Estimates, from a fitted model

ML-estimated energy gap [electronvolts]
Bi1.46Br9K3Sb0.54 = 2.4
BaVGa2O13 = 2.7
KIn(BrO3)4 = 4.8
ZnInAlS4 = 3.5
La5Cu6.33Mo0.35S6.65O4 = 1.9
Zn0.68Mn0.32Ga2Se4 = 2.4
Mg4SrIn2Ge4 = 0.42
Li2CdSiSe4 = 2.8
Lu2HgSe4 = 1.3
BaAgAs0.92Ta0.08 = 0.76
NaLaGeO4 = 5.2
HV2I3O13 = 2.4
Ga0.95In0.05P2 = 1.4
Al0.03Ga0.97N = 3.4
CsV2B3S10 (I41/a) = 1.6
Zn0.85Al0.15O = 3.7
Sm2ZnIrO6 = 0.9
CdH4C3N2Cl3 = 4.2
LiAl(NH2)4 = 5.1
Ge2Sb8PbSe16 = 0.9
FePF6 = 4.1
CoAl12(H5O12)2 = 4.5
RbBiTe2 = 0.58
Co2.97Mn0.03V2O8 = 2.0